{"compound": "Ruddlesden-Popper K3Ni2F7(101) slab", "system": "from the bulk band edges", "method": "ML-HSE", "ionization energy [eV]": 7.0}